Surrogate-model predictions

Compound, Method, Remark, Interface separation energy [J m-2]
CaCu5-type YCo5(0001)/rhombohedral B13C2(0001), surrogate r²SCAN+rVV10, -, 4.18
Im-3m Na(110) on Pmc21 InGaN2(100) [wurtzite (11-20)], surrogate r²SCAN+rVV10, this method failed a lab check: work of separation, 1.2
pyrite-type platinum diarsenide (110)/cubic barium stannate (110), surrogate r²SCAN+rVV10, -, 1.54
Fm-3m Rb2O(110) on P4mm BaTiO3(110), surrogate r²SCAN+rVV10, -, 0.81